Machine-learning estimates, not calculations

compound, theory, remark, work of separation [J/m2]
Pm-3m YAg(110) on P42/mnm V8N(100), estimated r2SCAN+rVV10, -, 3.19
NaBr(100) [Fm-3m] with a Cs(100) [Im-3m] overlayer, estimated r2SCAN+rVV10, this method failed a lab check: work of separation, 0.25
TiAlN2(001) [P4/mmm] [rock salt (100)] with a TmIn3(100) [Pm-3m] overlayer, estimated r2SCAN+rVV10, -, 1.73
CaTiO3(100) [Pnma] with a Sr3BiN(110) [Pm-3m] overlayer, estimated r2SCAN+rVV10, -, 0.94
6H SiC(0001)B with a Pb(111) [Fm-3m] overlayer, estimated r2SCAN+rVV10, this method failed a lab check: work of separation, 2
ZrGeO4(103) [I41/a] with a LiPd(0001) [P-6m2] overlayer, estimated r2SCAN+rVV10, this method failed a lab check: work of separation, 3.45
film of Bi(0001) on δ-MoN-type MoN(10−10), estimated r2SCAN+rVV10, "this method has passed no lab check, and failed one on pairs that react", 0.75
Ga2O3(01-12) [R-3c] with a Hf(10-10) [P63/mmc] overlayer, estimated r2SCAN+rVV10, this method failed a lab check: work of separation, 3.77
Pnma IrGe(011) on P42/mnm CoF2(101), estimated r2SCAN+rVV10, this method failed a lab check: work of separation, 0.81
PdF4(110) [Fdd2] with a GaSe(0001) [P63/mmc] overlayer, estimated r2SCAN+rVV10, -, 0.55
Ti5Al2C3(0001) [R-3m] with a NdB6(111) [Pm-3m] overlayer, estimated r2SCAN+rVV10, -, 3.68
Cmcm ScSi(010) on Fm-3m Co2FeAl(110), estimated r2SCAN+rVV10, -, 2.75
Si3N4(10-10) [P31c] with a KH(110) [Fm-3m] overlayer, estimated r2SCAN+rVV10, -, 1.99
YAlO3(110) [Pnma] with a PbSb2O6(11-20) [P-31m] overlayer, estimated r2SCAN+rVV10, -, 2.3
ErMg(100) [Pm-3m] with a Cr3C2(100) [Pnma] overlayer, estimated r2SCAN+rVV10, -, 3.71
ZnS(110) [F-43m] with a Rb2S(110) [Fm-3m] overlayer, estimated r2SCAN+rVV10, -, 0.68